Estimates from a network trained on simulations for real and hypothetical materials (not calculations)

| compound | symmetry | system | functional | remark | result |
|---|---|---|---|---|---|
| P63/mmc Ti2AlN(0001) on I-42d CuInS2(110) | - | - | ML-r2SCAN+rVV10 | this method failed a lab check | work of separation per unit area 3.3 J/m^2 |
| Ba2HfO4 | I4/mmm | substitutional vanadium on the Hf site | ML-HSE | further charges may be stable | acceptor ionization energy (0/1−) 2.8 eV |